Ta15Ge3AsC2 in No. 157 by ML-DFT (r2SCAN) => crystal density 14.7 g/cc
La4CaSi3O13 in No. 147 by ML-r2SCAN+rVV10 => C33 212 GPa
Pd28Ga3V in No. 224 by ML-DFT (r2SCAN) => transport spin polarisation -4 %
TaMnRbO6 in No. 74 by ML-r2SCAN shifted to the HSE06 gap => ideal PCE at 0.5 μm absorber thickness (direct transitions only) 25.3 %
MoScSr2O6 in No. 14 by ML-r2SCAN+U => Debye temp. (from avg. phonon frequency) 601 K
Fm-3m Li2S(111) on Pnnm RuAs2(101) by ML-r2SCAN+rVV10 with HSE06 band edges => Ec(film) - Ec(substrate) 1.66 eV
PbBa5S6 in No. 12 by ML-r2SCAN+rVV10 shifted to the HSE06 gap => absorption coefficient at 589 nm from direct transitions 0.0 per μm
Au4ZnCdO8 in No. 160 by ML-DFT (r2SCAN) => density-of-states mass of conduction electrons 1.29 m₀